Values estimated by a neural network for materials that may not exist

| formula | symmetry | case | method | remark | (+1/0) level relative to the valence band maximum [eV] |
|---|---|---|---|---|---|
| Fr2PtS2 | Immm | point defect S_Pt | ML-DFT-HSE06 | further charges may be stable | 0.3 |
| Y3Au3Sb4 | I-43d | point defect H_i | ML-DFT-HSE06 | further charges may be stable | 0.9 |
| BeS | F-43m | point defect F_S | ML-DFT-HSE06 | further charges may be stable | 3.6 |
| MgCa3O4 | P-43m | point defect Br_O | ML-r²SCAN with HSE06 band edges | further charges may be stable | 4.6 |
| MoSeS | P-3m1 | point defect F_S | ML-r²SCAN+rVV10 with HSE06 band edges | further charges may be stable | 0.5 |
| LuTaO4 | C2/c | Cl on O's site | ML-DFT-HSE06 | further charges may be stable | 4.4 |
| In6WO12 | R-3 | In on W's site | ML-DD-RSH-CAM | further charges may be stable | 2.1 |
| Na6MgF8 | Fm-3m | Fe on Mg's site | ML-DD-RSH-CAM | further charges may be stable | 6.9 |
| Ba3As14 | P21/c | point defect O_As | ML-DFT-HSE06 | further charges may be stable | 0.8 |
| CuSi2P3 | Cc | point defect Co_Cu | ML-r²SCAN with HSE06 band edges | further charges may be stable | 0.6 |
| Ca2Ti3O8 | C2/m | point defect Zn_Ti | ML-r²SCAN with HSE06 band edges | further charges may be stable | 1.0 |